Output of a DFT surrogate for possibly hypothetical materials (not calculations)

## Sc-Fe-Sn compound Sc4FeSn2 in I4/mcm, (210) slab
ML-r2SCAN meta-GGA results
surface energy: 1.1 J/m²

## Nb-Fe-Al compound NbFeAl2 in Pmmm, (102) slab
ML-r2SCAN meta-GGA results
surface energy: 2.0 J/m²